About these data: all values are estimated by a machine-learned model of the named method and are neither calculated nor measured. Some random noise has been added.

Note on the S_i defect at the interface between Sc2Pt (relaxed from COD 2106085) and Si(111) (remark: an idealized interface): best-site segregation energy with ML-predicted r2SCAN is -3.28 eV.
The short answer is that the ML-predicted r2SCAN segregation energy (dopant energy at the best interface site minus that inside the semiconductor) for one Cu atom in an interstitial position placed at the Yb-on-Si(110) interface (remark: an idealized interface) is about -2.32 eV.
Note on a single Hf interstitial at the IrGe (MnP type)/Si(111) interface (remark: an idealized interface): segregation energy per dopant atom with ML-predicted r2SCAN is -3.8 eV.
Turning to the amorphous Al2Ti2O7/Si(001) heterointerface hosting substitutional Zn (remark: an idealized interface; a learned potential made the glass), the ML-predicted r2SCAN segregation energy (best interface site versus semiconductor bulk, negative values favour pile-up) amounts to 0.3 eV.
For the H interstitial sitting between the TiGe2 (C54) film and the Si(111) surface (remark: an idealized interface), the interface segregation energy (referenced to the dopant inside the semiconductor, negative if the best interface site attracts it) at the ML-predicted r2SCAN level of theory is -1.1 eV.
The ML-predicted r2SCAN segregation energy (negative when the best interface site is more stable than a site inside the semiconductor) for the Ag_i defect located at the Ge(001)/Ta (bcc) boundary (remark: an idealized interface) is -2.3 eV.
We report the ML-predicted r2SCAN best-site segregation energy (interface minus semiconductor interior) for the Rh2Si (Co2Si type)/Si(111) interface with Al occupying one Si site (remark: an idealized interface) as about -1.7 eV.
Property: interface segregation energy; system: OsB2 on Ge(001) with Mg substituting for Ge at the interface (remark: an idealized interface); ML-predicted r2SCAN value: -1.9 eV.
With ML-predicted r2SCAN, the bulk-to-interface transfer energy (dopant energy at the best interface site minus that in the semiconductor) for Ga on the Si sublattice located at the Si(111)/Li boundary (remark: an idealized interface) is about -0.7 eV.
For the segregation energy of one Hf atom in an interstitial position at the plane of contact between IrSi and SiGe(001) (remark: an idealized interface), ML-predicted r2SCAN yields -2.4 eV.
The ML-predicted r2SCAN value of the best-site segregation energy for one Cr atom in an interstitial position in the interfacial region of ZrSi/Ge(110) (remark: an idealized interface) is about -3.1 eV.
